Estimates, from a fitted model

Columns: ML-estimated total thermal conductivity [W/(m K)]; ML-estimated point of fusion [K]; ML-estimated Vickers hardness H_V [GPa]; ML-estimated heat of formation [eV per atom]
MgAl<sub>2</sub>Te<sub>4</sub>: 2.26, 1200, 2.1, -0.75
Tl<sub>3</sub>Al<sub>2</sub>As<sub>3</sub>O<sub>15</sub>: 3.68, 1200, 5.0, -1.68
Cs<sub>3</sub>Bi<sub>2</sub>I<sub>6</sub>Ni<sub>0.18</sub>Cl<sub>2.82</sub>: 0.204, 820, 0.59, -1.18
Ta0.58Nb0.42S2: 11.1, 1600, 3.8, -1.19
VH3O4: 2.63, 540, 2.3, -1.56
LiY<sub>0.46</sub>Lu<sub>0.54</sub>F<sub>4</sub>: 4.16, 1100, 2.6, -4.04
AgCo<sub>1.02</sub>Ge<sub>0.98</sub>S<sub>4</sub>: 1.14, 1000, 3.1, -0.43
La<sub>7</sub>LuCr<sub>2</sub>O<sub>15</sub>: 1.91, 2400, 9, -3.52
Hg<sub>3</sub>Zn<sub>0.5</sub>Cd<sub>0.5</sub>Te<sub>4</sub>: 0.72, 940, 0.54, -0.24
Dy7Ni2Te2: 2.37, 1500, 3.1, -0.79
Ag2PdSe2: 0.440, 990, 0.8, -0.21
CaAs<sub>2</sub>S<sub>6</sub>: 1.95, 840, 1.8, -0.58
Ag<sub>0.95</sub>F<sub>0.05</sub>I: 0.209, 690, 0.36, -0.34
KTm(MoO4)2: 2.68, 1400, 3.6, -2.53
P<sub>1.9</sub>C<sub>0.1</sub>N<sub>0.86</sub>: 10.7, 900, 6.3, 0.01
CuCo<sub>0.9</sub>Sn<sub>1.1</sub>S<sub>4</sub>: 1.88, 1100, 3.5, -0.54